Calculated results with some random noise added

## 2H-WS2 [P63/mmc], N on S's site next to a vacancy of S
approximate HSE06 results
remark: N_S–v_S(-2) has its parts in two layers
E$_b$ (positive if bound) for (N$_\text{S}$–Va$_\text{S}$)[−2] formed from N$_\text{S}$[−1] + Va$_\text{S}$[−1]: -0.17 eV

## zircon-type hafnium silicate [I4$_1$/amd, no. 141], P diffusing interstitially, q = +5
approximate HSE06 results
remark: r2SCAN's barrier changed by -0.31 eV from the smaller supercell to the larger, so it may not be converged in the cell's size; In r2SCAN a form with the displaced host atom further from the guest, or the host further rearranged, lies up to 0.6 eV below the lowest compact form
[0 0 1] migration barrier: 1.7 eV

## α-tin monoxide, Na$_\text{Sn}$–Va$_\text{Sn}$ complex
approximate HSE06 results
E$_b$ (positive if bound) for neutral pair from neutral constituents: -0.09 eV

## diamond cubic silicon, B$_\text{Si}$–Bi$_\text{Si}$ complex
approximate HSE06 results
E$_b$ (positive if bound) for Fermi energy at the valence band edge: 0.35 eV

## A-lanthana, Zr$_\text{La}$–Va$_\text{O}$ complex
approximate HSE06 results
trap depth E$_c$ − E$_t$ (+1/−2): 1.09 eV

## beta-gallium(III) oxide, In$_\text{Ga}$–Mg$_\text{Ga}$ complex
approximate HSE06 results
acceptor ionization energy (0/−1): 1.12 eV

## alpha-quartz GeO2 [P3121], Hf on Ge's site next to a vacancy of Ge
approximate HSE06 results
remark: Hf_Ge–v_Ge(-4) may not be converged; v_Ge(-4) may not be converged; v_Ge can rearrange into a lower defect
E$_b$ (positive if bound) for (Hf$_\text{Ge}$–Va$_\text{Ge}$)[−4] formed from Hf$_\text{Ge}$[0] + Va$_\text{Ge}$[−4]: 1.14 eV

## zinc blende cadmium telluride, Ag$_\text{Cd}$–Va$_\text{Te}$ complex
approximate HSE06 results
E$_b$ (positive if bound) for neutral pair from neutral constituents: 1.71 eV

## ordered Hf$_{0.5}$Zr$_{0.5}$O$_2$ [Pc, no. 7], Sr$_\text{Hf}$–Sr$_\text{Hf}$ complex, an ordered alloy
approximate HSE06 results
remark: the host may rearrange around Sr_Hf–Sr_Hf(+1); a lower state of Sr_Hf–Sr_Hf(+1) may be missing; the host may rearrange around Sr_Hf(+1)
E$_b$ (positive if bound) for (Sr$_\text{Hf}$–Sr$_\text{Hf}$)[+1] formed from Sr$_\text{Hf}$[0] + Sr$_\text{Hf}$[+1]: 0.95 eV

## fluorite-type calcium fluoride [Fm$\bar{3}$m, no. 225], Ga diffusing interstitially, q = +3
approximate r2SCAN results
remark: r2SCAN's barrier changed by -0.60 eV from the smaller supercell to the larger, so it may not be converged in the cell's size
three-dimensional migration energy: 1.81 eV

## zinc blende boron arsenide [F$\bar{4}$3m, no. 216], He diffusing interstitially, q = 0
approximate r2SCAN results
three-dimensional migration energy: 1.32 eV

## Nb [Im-3m], Si migration by the vacancy mechanism, bcc, on Nb's site, paired with a vacancy of Nb
approximate r2SCAN results
three-dimensional migration energy: 1.36 eV

## baddeleyite (zirconium dioxide), Cl$_\text{O}$–Va$_\text{O}$ complex
approximate HSE06 results
trap level E$_t$ − E$_v$ (+2/+1): 4.07 eV

## cubic gallium phosphide, Zn$_\text{Ga}$–Va$_\text{P}$ complex
approximate HSE06 results
trap level E$_t$ − E$_v$ (−1/−2): 1.4 eV

## garnet YAG [Ia$\bar{3}$d, no. 230], Sn diffusing interstitially, q = +2
approximate HSE06 results
three-dimensional migration energy: 1.06 eV

## monoclinic hafnia [P2$_1$/c, no. 14], Zr$_\text{Hf}$–Zr$_\text{Hf}$ complex
approximate HSE06 results
E$_b$ (positive if bound) for (Zr$_\text{Hf}$–Zr$_\text{Hf}$)[−1] formed from Zr$_\text{Hf}$[−1] + Zr$_\text{Hf}$[0]: 0.37 eV

## bixbyite yttria, Ca$_\text{Y}$–F$_\text{O}$ complex
approximate HSE06 results
remark: a level of Ca_Y–F_O(-1) may be missing
E$_b$ (positive if bound) for (Ca$_\text{Y}$–F$_\text{O}$)[−1] formed from Ca$_\text{Y}$[−1] + F$_\text{O}$[0]: 0.03 eV

## wurtzite GaN [P63mc], Ge on Ga's site next to O on N's site
approximate HSE06 results
trap depth E$_c$ − E$_t$ (+2/0): 0.72 eV

## 3C-silicon carbide [F$\bar{4}$3m, no. 216], Sb diffusing interstitially, q = +3
approximate r2SCAN results
remark: r2SCAN's barrier changed by -0.59 eV from the smaller supercell to the larger, so it may not be converged in the cell's size; In r2SCAN a form with the displaced host atom further from the guest, or the host further rearranged, lies up to 0.5 eV below the lowest compact form
three-dimensional migration energy: 3.24 eV

## alpha-aluminum oxide, C$_\text{Al}$–Va$_\text{O}$ complex
approximate HSE06 results
remark: C_Al–v_O can rearrange into a lower defect
E$_b$ (positive if bound) for Fermi energy at mid-gap: 1.85 eV

## cubic diamond (carbon), Sn$_\text{C}$–Sn$_\text{C}$ complex
approximate HSE06 results
remark: Sn_C–Sn_C(+2) may not be converged; Sn_C–Sn_C(+1) may not be converged
trap level E$_t$ − E$_v$ (+2/+1): 1.28 eV

## ordered zinc blende Si$_{0.5}$Ge$_{0.5}$ [F$\bar{4}$3m, no. 216], Br diffusing interstitially, q = +1
approximate r2SCAN results
remark: At the highest saddle the closed shell isn't the lowest electronic state
three-dimensional migration energy: 1.74 eV

## zinc blende ZnTe [F$\bar{4}$3m, no. 216], migration of the Se$_\text{Te}$–Va$_\text{Te}$ pair, q = +2
approximate r2SCAN results
three-dimensional migration energy: 1.81 eV

## TiO2 [P42/mnm], Mo migration by the interstitial mechanism, rutile, charge +6
approximate r2SCAN results
remark: r2SCAN's barrier changed by +0.97 eV from the smaller supercell to the larger, so it may not be converged in the cell's size
[1 $\bar{1}$ 0] migration barrier: 1.76 eV

## rutile SnO2 [P42/mnm], Sb on Sn's site next to Sb on Sn's site
approximate HSE06 results
E$_b$ (positive if bound) for neutral pair from neutral constituents: -0.43 eV

## zinc-blende GaSb [F-43m], vacancy of Sb next to interstitial H
approximate HSE06 results
remark: v_Sb–H_i(-1) can rearrange into a lower defect; v_Sb–H_i can rearrange into a lower defect; v_Sb(-1) can rearrange into a lower defect; v_Sb can rearrange into a lower defect; the host may rearrange around H_i(-1)
E$_b$ (positive if bound) for Fermi energy at the conduction band edge: 1.28 eV

## BN [F-43m], La migration by the interstitial mechanism, zinc-blende, charge +3
approximate HSE06 results
remark: In r2SCAN a form with the displaced host atom further from the guest, or the host further rearranged, lies up to 1.0 eV below the lowest compact form
three-dimensional migration energy: 4.37 eV

## wurtzite aluminum nitride [P6$_3$mc, no. 186], migration of the In$_\text{Al}$–Va$_\text{Al}$ pair, q = -3
approximate HSE06 results
migration energy barrier E$_m$ parallel to the (0 0 1) plane: 1.91 eV

## SrTiO3 [I4/mcm], Ge migration by the interstitial mechanism, tetragonal, charge +4
approximate r2SCAN results
three-dimensional migration energy: 0.61 eV

## rhombohedral LAO [R$\bar{3}$c, no. 167], W diffusing interstitially, q = +2, unpaired electrons: 2
approximate r2SCAN results
remark: If the spin changes on the way, to 0 unpaired electrons, the barrier in r2SCAN could be as low as 1.05 eV, or lower if opposite spins part; If the spin changes on the way, to 0 unpaired electrons, the barrier in HSE06 could be as low as 1.02 eV, or lower if opposite spins part
[1 2 $\bar{1}$] migration barrier: 1.59 eV

## InGaZnO4 [P2/m], Li on Zn's site next to Sn on In's site, an ordered alloy
approximate HSE06 results
E$_b$ (positive if bound) for (Li$_\text{Zn}$–Sn$_\text{In}$)[0] formed from Li$_\text{Zn}$[−1] + Sn$_\text{In}$[+1]: 0.12 eV

## cuprite copper(I) oxide, Cl$_\text{O}$–Zn$_\text{Cu}$ complex
approximate HSE06 results
remark: the host may rearrange around Cl_O–Zn_Cu(-1); the host may rearrange around Cl_O–Zn_Cu(-2)
trap depth E$_c$ − E$_t$ (−1/−2): 0.16 eV